Task: estimate the ML-r²SCAN+rVV10 result for I4/mmm Pt2Si(101) on P42/nmc Nb4O5(201) (remark: this method failed a lab check).
Answer: W_sep 2.13 J m-2

Q: What does ML-RPBE give for the (1 0 3) surface of Ni₂Rh₂Th (space group I4/mmm, #139)?
A: The RPBE-calculated adsorption energy E_ads for CO is -1.83 eV.

Task: estimate the ML-HSE06 with spin–orbit coupling result for the InP/In₀.₄₃₇₅Al₀.₄₃₇₅Ga₀.₁₂₅As₀.₈₇₅P₀.₁₂₅ heterojunction on a (110) ZnSe₀.₇₅Te₀.₂₅ substrate (remark: this method failed a lab check).
Answer: VBO (InP relative to In₀.₄₃₇₅Al₀.₄₃₇₅Ga₀.₁₂₅As₀.₈₇₅P₀.₁₂₅) -0.14 eV

Task: estimate the ML-HSE06 with spin–orbit coupling result for the Ge₀.₀₃₁₂₅Si₀.₉₆₈₇₅/InP₀.₃₁₂₅As₀.₆₈₇₅ heterojunction on a (001) In₀.₈₇₅Al₀.₁₂₅As substrate (remark: this method failed a lab check).
Answer: VBO (Si₀.₉₆₈₇₅Ge₀.₀₃₁₂₅ relative to InAs₀.₆₈₇₅P₀.₃₁₂₅) 0.30 eV

Task: estimate the ML-r²SCAN, without spin-orbit coupling, averaged at 300 K, over all directions result for OsCa₂H₆ (space group Fm3̄m, #225).
Answer: average hole effective mass 11.8 m0

Task: estimate the ML-r²SCAN with HSE06's shift result for ZnMgLaOxNy glass (Zn:Mg:La = 75:18:7, O:N = 76:24) (remark: a learned potential made the glass; this method failed a lab check).
Answer: predicted optical band gap (Tauc) 2.32 eV

Task: estimate the ML-DFT-HSE06 result for the (1 1 0) surface of IrFS (space group P2₁3, #198) (from the bulk band edges).
Answer: ionisation energy 6.48 eV

Q: What does ML-r²SCAN with HSE06 band edges give for a C atom occupying an As lattice site (CAs) in Cd₃As₂O₈ (space group P2₁/c, #14) (in the growth environment that most promotes this defect) (remark: further charges may be stable)?
A: The midgap formation energy is 2.25 eV.

Task: estimate the ML-r²SCAN+rVV10 result for the (1 0 0) surface of Hf₂AsSe₆ (space group C2/m, #12).
Answer: γ_surf 0.17 J m-2

Task: estimate the ML-DFT-r2SCAN result for the (0 0 1) surface of SiO₂ (space group P2₁, #4).
Answer: ionisation energy 8.17 eV

Task: estimate the ML-DFT-r2SCAN result for Mg4NiPd2 (space group R-3m).
Answer: K_0 80 GPa

Q: What does ML-r²SCAN+rVV10 give for the neutral In vacancy (VIn) in InZn₂LiTe₄ (space group Cmcm, #63) (indium-rich environment)?
A: The E_f is 3.07 eV.

Q: What does ML-r²SCAN+rVV10 give for BiRh3S6 (space group P-31c)?
A: The E_f is -0.53 eV/atom.

Task: estimate the ML-r²SCAN+rVV10 result for the (2 1 0) surface of Hf₂Gd₃Te (space group Pmn2₁, #31).
Answer: workfunction 3.37 eV

Task: estimate the ML-DFT-PBEsol result for AuCr₂Ge₃ (space group Cmmm, #65).
Answer: bulk resistivity at room temperature 50 μΩ-cm

Q: What does ML-DFT-r2SCAN give for MgLiK₃N₂ (space group R3̄m, #166)?
A: The m_h is 4.5 m0.